compound & functional & remark & electron injection barrier [eV] \\
\hline
hexagonal Re(10-10)/orthorhombic PbO(100) stack & ML-r2SCAN+rVV10 with HSE06 band edges & this method failed a lab check & 0.6 \\
cubic ZrB$_{12}$(111)/monoclinic ZrSe$_3$(001) stack & ML-r2SCAN+rVV10 with HSE06 band edges & this method failed a lab check & 0.2 \\
face-centered cubic Ag(100)/hexagonal Li$_3$P(0001) stack & ML-r2SCAN+rVV10 with HSE06 band edges & this method failed a lab check & 0.2 \\
cubic LuMg(110)/cubic AlP(110) stack, lattice match 3 & ML-r2SCAN+rVV10 with HSE06 band edges & this method failed a lab check & 0.4 \\
tetragonal TiAl(101)/trigonal Si$_3$N$_4$(10-10) stack, lattice match 2 & ML-r2SCAN+rVV10 with HSE06 band edges & this method failed a lab check & 3.7 \\
trigonal Ti$_6$O(10-10)/tetragonal SrO$_2$(001) stack & ML-r2SCAN+rVV10 with HSE06 band edges & this method failed a lab check & 1.9 \\
P4/mmm MnPt(110) on P3121 AlPO4(10-10), fit 2 & ML-r2SCAN+rVV10 with HSE06 band edges & this method failed a lab check & 1.4 \\
L12 NbRh$_3$(110)/cubic SiGe(110) stack & ML-r2SCAN+rVV10 with HSE06 band edges & this method failed a lab check & 0.9 \\